# Predictions of a model fitted to DFT for possibly hypothetical materials (not first-principles results)

Au, dilute Si solute by ML-r2SCAN -> solution energy referenced to the solute's elemental chemical potential 0.98 eV
MgBeSn$_2$As$_4$ (space group I-4), Zn$_{\mathrm{i}}$ by an ML model of the study of a defect (r2SCAN+rVV10, against HSE06's band edges) (remark: further charges may be stable) -> defect formation enthalpy at mid-gap E$_F$ under the growth conditions most favourable to the defect 2.10 eV
La$_2$Sc$_2$Be$_6$AgPN$_{10}$ (001) (space group P-1) by ML-RPBE -> energy of chlorine adsorption with the revised Perdew–Burke–Ernzerhof (RPBE) functional -1.16 eV
Li$_8$AsCl$_5$ (space group P-6m2) by ML-r2SCAN+rVV10 -> electron effective mass m* 0.51 m₀
Nb$_3$Mo$_2$C (30-31) (space group P6/mmm) by ML-r2SCAN -> vacuum work function 3.90 eV
Sc$_3$Pd$_2$Zr$_4$ (space group C2/m) by ML-r2SCAN -> K$_0$ 92 GPa
CdP$_2$ (space group I4$_1$22), P and Cd on each other's sites, charge: 0 by ML-r2SCAN+rVV10 -> site-exchange energy for two neighboring atoms 2.79 eV
Na$_3$Ba$_3$GaP$_4$ (space group P6$_3$mc) by an ML model of an optimally tuned hybrid with spin-orbit coupling -> predicted bandgap energy 1.61 eV